Rough figures, taken from calculations and perturbed at random.

[approximate hybrid DFT (HSE06)] The metastable transition level below conduction band (-1/-2) for Ge(Al)–F(O) in corundum (Al2O3) is 0.79 eV.
For F(i)–S(Ge) in diamond-cubic Ge (Fd-3m) (remark: a level of S_Ge–F_i(0) may be missing), the metastable transition level below conduction band (0/-1) expected from approximate hybrid DFT (HSE06) is 0.7 eV.
Q: What is the approximate hybrid DFT (HSE06) metastable transition level below conduction band (+1/0) for Ta(Hf)–C(O) in ordered Hf0.5Zr0.5O2 (Pc, an ordered alloy)? A: about 3.1 eV.
[approximate hybrid DFT (HSE06)] The metastable transition level below conduction band (0/-1) for Ga(Al) in alpha-Al2O3 is 0.61 eV.
Using approximate hybrid DFT (HSE06), we find that the metastable transition level below conduction band (+5/+4) for Ca(Al)–C(O) in alpha-Al2O3 (remark: C_O–Ca_Al(+5) may not be converged) is 5.91 eV.
